These calculated values have been blurred a little, so none is exact

compound  symmetry  system  theory  remark  result
zinc-blende ZnSe  -  aluminum atom occupying a zinc site paired with the selenium vacancy  approximate HSE06  the host may rearrange around Al_Zn–v_Se(-1)  energy of the +1/-1 transition above the valence band top 2.16 eV
BN  P63/mmc  mobile interstitial In in the +1 charge state, hexagonal  approximate HSE06  -  rate-limiting migration barrier (within the (0 0 1) plane) 0.67 eV
monoclinic HfO2  -  nearest-neighbour configuration of Si occupying one Hf site and the Ba-on-Hf substitution  approximate HSE06  the host may rearrange around Ba_Hf–Si_Hf(0)  transition level for 0/-2 relative to the VBM 1.18 eV
bulk 2H-WSe2  -  interstitial Br with charge -1  approximate r2SCAN  r2SCAN's barrier changed by -0.36 eV from the smaller supercell to the larger, so it may not be converged in the cell's size  migration barrier (within the (0 0 1) plane) 1.77 eV